Estimated by a model fitted to DFT

According to ML-predicted HSE06, a Li interstitial complexed with a Ga-on-C substitution in 4H-SiC (P6_3mc, hexagonal) (remark: shallow levels aren't counted) has a trap level Et − Ev (2+/+) of 0.21 eV.
At the ML-estimated HSE06 level, a Sc-on-Hf substitution complexed with a Lu-on-Hf substitution in polar orthorhombic HfO2 (Pca2_1, orthorhombic) (remark: shallow levels aren't counted) shows a trap level Et − Ev (0/2−) of 1.13 eV.
At the ML-HSE06 level, a N-on-O substitution complexed with an Al-on-Ga substitution in β-Ga2O3 (remark: shallow levels aren't counted) shows a trap level Et − Ev (+/0) of 1.67 eV.
According to surrogate HSE06, a Sr-on-Al substitution complexed with a Be-on-Al substitution in cubic AlAs (remark: shallow levels aren't counted) has a trap level Et − Ev (0/−) of 0.58 eV.
At the ML-estimated HSE06 level, a Zn-on-Zr substitution complexed with a Nb-on-Zr substitution in monoclinic ZrO2 (remark: shallow levels aren't counted) shows a trap level Et − Ev (0/−) of 1.03 eV.
According to ML-estimated HSE06, Ta on Hf's site next to interstitial N in HfZrO4 (Pc) (an ordered alloy) (remark: shallow levels aren't counted) has a trap level Et − Ev (3+/2+) of 1.74 eV.
According to ML-estimated HSE06, a native O interstitial complexed with a P-on-O substitution in corundum (Al2O3) (remark: shallow levels aren't counted) has a trap level Et − Ev (4+/3+) of 0.69 eV.
According to estimated HSE06, Y on Ga's site next to interstitial F in zinc-blende GaAs (F-43m) (remark: shallow levels aren't counted) has a trap level Et − Ev (+/−) of 0.18 eV.
According to surrogate HSE06, a vacancy of In next to interstitial Fe in CuAu-I ordered InGaAs2 (P-4m2) (an ordered alloy) (remark: shallow levels aren't counted) has a trap level Et − Ev (0/−) of 0.12 eV.
At the surrogate HSE06 level, a S-on-O substitution complexed with a Cd-on-In substitution in bixbyite In2O3 (remark: shallow levels aren't counted) shows a trap level Et − Ev (5+/3+) of 1.11 eV.
According to surrogate HSE06, a Cu interstitial complexed with a B-on-Si substitution in hafnon (HfSiO4) (remark: shallow levels aren't counted) has a trap level Et − Ev (+/0) of 3.09 eV.
According to ML-estimated HSE06, a N interstitial complexed with a Te-on-O substitution in cubic MgO (Fm-3m, cubic) (remark: shallow levels aren't counted) has a trap level Et − Ev (4+/3+) of 0.25 eV.
According to estimated HSE06, a Zr-on-Al substitution complexed with a Zn-on-Al substitution in wurtzite AlN (P6_3mc, hexagonal) (remark: shallow levels aren't counted) has a trap level Et − Ev (+/0) of 0.4 eV.
At the estimated HSE06 level, Fe on Y's site next to interstitial vanadium (V, which isn't a vacancy) in cubic Y2O3 (Ia-3) (remark: shallow levels aren't counted) shows a trap level Et − Ev (0/−) of 4.69 eV.
At the ML-HSE06 level, a Zn-on-Te antisite defect complexed with an Al-on-Zn substitution in cubic ZnTe (F-43m, cubic) (remark: shallow levels aren't counted) shows a trap level Et − Ev (2+/+) of 1.96 eV.
At the ML-estimated HSE06 level, a Sn-on-Si substitution complexed with a Sb-on-Si substitution in alpha-quartz SiO2 (P3_221, trigonal) (remark: shallow levels aren't counted) shows a trap level Et − Ev (+/−) of 4.47 eV.